ML-r2SCAN+rVV10 predicts that bilayer Nb2AgTe4 (remark: this method failed a lab check) has a work of separation of 0.449 J/m². ML-r²SCAN predicts that Zr3Ti3F5 (P63/mcm) has a resistivity at 300 K of 83 μΩ cm. ML-r2SCAN+U predicts that GeMnNi2O6 (10-11) (R-3) has a surface energy of 1.65 J/m². ML-r2SCAN+rVV10 gives TiAl(101) bonded to Li-ended LiAlO2(101) (remark: this method failed a lab check) a work of separation of 1.06 J/m².